# Predictions of a model fitted to DFT for materials that may not exist

ML-r2SCAN meta-GGA run on hexagonal LaPdIn in P-6m2, No. 187 finished: absorption cross section per particle volume (C_abs/V) for a small sphere immersed in water, 400 to 700 nm = 24 μm²/μm³
ML-r2SCAN and r2SCAN+rVV10 run on Mg6Cu2SnTeSe8 in I-42m finished: optical birefringence = 0.07